Surrogate-model predictions for known or invented materials

tetragonal Pd-Cu-Ga compound Pd4Cu3Ga(114) surface (I4/mmm) by ML-r2SCAN => WF 4.84 eV
SrZnSi3O8 (P21), (10-1) surface, from the bulk band edges by ML-r2SCAN+U => VBM depth below vacuum 7.55 eV
orthorhombic Y2RhSbO7 (Imma) by ML-HSE06 => ε_inf 4.48
Al0.6875Ga0.3125As0.375Sb0.625/CdSe heterostructure, coherently strained to (001)-oriented InP by ML-HSE06 + SOC (remark: this method failed a lab check) => ΔEc (CdSe relative to Al0.6875Ga0.3125As0.375Sb0.625) -1.19 eV